Machine-learning estimates for possibly hypothetical materials:

We ran ML-r²SCAN on Ni6AlSn (Cmmm) and found that its bulk modulus divided by modulus of rigidity is 2.3.
We ran ML-HSE06 + SOC on the Al₀.₁₈₇₅Ga₀.₈₁₂₅P₀.₅Sb₀.₅/GeSn (Sn content 6.25%) heterojunction, (001) orientation, at the in-plane lattice constant of Zn₀.₂₅Cd₀.₇₅S and found that its estimated energy gap of Al₀.₁₈₇₅Ga₀.₈₁₂₅P₀.₅Sb₀.₅ is 1.4 eV.
We ran ML-r²SCAN on orthorhombic La₂Zn₄Cu₂NiPdAu₁₀ (No. 38) and found that its elastic modulus c33 is 165 GPa.
We ran ML-r²SCAN on rhombohedral Mg₂PtCu₃ (No. 166) and found that its spectral extent of optical hyperbolicity is 0.00 eV.
When rhombohedral CuPt₄ (No. 166) is calculated with ML-r²SCAN, the bulk modulus −V(∂P/∂V) is 247 GPa.
We ran ML-r²SCAN on orthorhombic Mg₈BiGa₂ (No. 71) and found that its plasmonic FOM (−Re ε/Im ε) at 633 nm is 0.4.
When orthorhombic NaBI₄ (No. 62) is calculated with ML-r2SCAN+rVV10, the hole DOS effective mass is 3.7 m_e.
We ran ML-r2SCAN+rVV10 shifted to the HSE06 gap on rhombohedral K₂ZnGeCl₆ (No. 160) and found that its index of refraction at 589 nm is 1.9.
We ran ML-r2SCAN + SOC on LiNH2SO3 (Pca21) and found that its coefficient α of the SOC-induced valence-band spin splitting is 0.060 eV Å.
When MnMoN2 (Pbcm) is calculated with ML-r²SCAN, the Poisson's ratio is 0.28.
We ran ML-r2SCAN+U on CaFe2MoO6 (P1) and found that its estimated derivative of the smallest direct gap with respect to ln V is 1.8 eV.
We ran ML-r²SCAN on monoclinic Ti₂W₃P₄ (No. 8) and found that its interband part of Im ε(ω) at a photon energy of 0.75 eV is 49.
When trigonal RbAc₃Ti₂O₉ (No. 164) is calculated with ML-r²SCAN, the m*h,∥c is 8 m_e.
When orthorhombic NbZn₁₇Mo₂Pd₂ (No. 21) is calculated with ML-r²SCAN, the bulk modulus −V(∂P/∂V) is 131 GPa.
We ran ML-r²SCAN on tetragonal Pt₆AgAu (No. 123) and found that its elastic modulus c12 is 206 GPa.
When monoclinic CsAuGeSe₃ (No. 12) is calculated with ML-r2SCAN+rVV10, the cohesive energy is 3.4 eV per atom.
We ran ML-r²SCAN on NaSr2IO6 (Fm-3m) and found that its vibrational free energy at 600 K is -73 meV/atom.
When trigonal Al₂InGa₃Ag₆Se₁₂ (No. 159) is calculated with ML-r²SCAN, the vibrational free energy at 50 K is 25 meV/atom.
When orthorhombic InHSi₂O₅ (No. 62) is calculated with ML-r²SCAN, the n-type DOS effective mass is 0.5 m_e.
When orthorhombic TeSn(NH₃)₄Cl₆ (No. 64) is calculated with ML-r2SCAN+rVV10, the SOC-corrected formation energy is -0.7 eV per atom.
When Ir7Pt (Fm-3m) is calculated with ML-r²SCAN, the imaginary permittivity ε″ at 633 nm is 35.
We ran ML-r2SCAN+rVV10 shifted to the HSE06 gap on monoclinic C₁₀H₆Br₂Cl₄CuN₂ (No. 15) and found that its direct optical absorption onset E_onset at 1 μm⁻¹ is 3.3 eV.
When tetragonal LuPdPb₂O₇ (No. 132) is calculated with ML-r²SCAN, the Fermi-level density of states is 0.19 per eV per atom.
When Rb2CoI4 (P21/c) is calculated with ML-r2SCAN+rVV10, the frequency of the highest phonon mode is 213 cm^-1.